Estimated by a model fitted to DFT

* Zr₅Si₃ (101̄0)/ScRh₃ (110): ML-predicted r2SCAN+rVV10 work of separation 5.31 J/m²
* Pb (001) bonded to PbWO₄ (001): ML-predicted r2SCAN+rVV10 (remark: this method failed a lab check: a work of adhesion's change between two substrates) work of separation 0.42 J/m²
* P63/mmc SrCuAs(10-10) on R-3m TlBiS2(10-14): ML-predicted r2SCAN+rVV10 work of separation 1.09 J/m²
* Ti₃O (101̄0)/TiH₂ (101): ML-predicted r2SCAN+rVV10 work of separation 2.67 J/m²
* ZrS (001)/W₂C (111): ML-predicted r2SCAN+rVV10 work of separation 2.1 J/m²
* P21/m TaSe3(001) on Pm-3m ScF3(110): ML-predicted r2SCAN+rVV10 (remark: this method failed a lab check: work of separation) work of separation 0.25 J/m²
* In (110)/VH₂ (110): ML-predicted r2SCAN+rVV10 work of separation 1.47 J/m²
* Nb₂C (201)/LaRh (001): ML-predicted r2SCAN+rVV10 work of separation 3.23 J/m²
* Ta₂Ni (110)/CsCl (100): ML-predicted r2SCAN+rVV10 (remark: this method failed a lab check: work of separation) work of separation 0.97 J/m²
* NbRuSb (110)/AgInSe₂ (101): ML-predicted r2SCAN+rVV10 work of separation 1.65 J/m²
* ZrW₂ (111)/NaI (100): ML-predicted r2SCAN+rVV10 (remark: this method failed a lab check: work of separation) work of separation 0.84 J/m²
* YGe₃ (010)/K (110): ML-predicted r2SCAN+rVV10 work of separation 1.25 J/m²
* P4/mmm PdHg(110) on Pnma TiSi(001): ML-predicted r2SCAN+rVV10 work of separation 2.33 J/m²
* Ti₂GaN (0001)/TmMg (100): ML-predicted r2SCAN+rVV10 work of separation 3.09 J/m²
* Pd₃Sn (111)/YPt₃ (100): ML-predicted r2SCAN+rVV10 work of separation 3.28 J/m²
* Sc₅Ge₃ (101̄0)/Nb₅Se₄ (100): ML-predicted r2SCAN+rVV10 work of separation 1.25 J/m²
* cubic CdSe (100)/Bi₂O₂Se (101): ML-predicted r2SCAN+rVV10 work of separation 0.75 J/m²
* Ti₃Se₄ (101̄0)/ScNi₂ (100): ML-predicted r2SCAN+rVV10 work of separation 2.23 J/m²
* NiGe (011)/Ir₂Si (001): ML-predicted r2SCAN+rVV10 work of separation 2.89 J/m²
* K₂SiF₆ (110)/ilmenite-type CaSnO₃ (101̄4): ML-predicted r2SCAN+rVV10 work of separation 0.94 J/m²
* RbCaF₃ (100)/CdTe (100): ML-predicted r2SCAN+rVV10 work of separation 0.51 J/m²
* Pb (001) bonded to MgF₂ (100): ML-predicted r2SCAN+rVV10 (remark: this method failed a lab check: a work of adhesion's change between two substrates) work of separation 0.28 J/m²
* MgPd (100)/InS (100): ML-predicted r2SCAN+rVV10 (remark: this method failed a lab check: work of separation) work of separation 1.39 J/m²
* Pm-3n Mo3Ga(110) on Pm-3m ZrIr3(110): ML-predicted r2SCAN+rVV10 work of separation 6.35 J/m²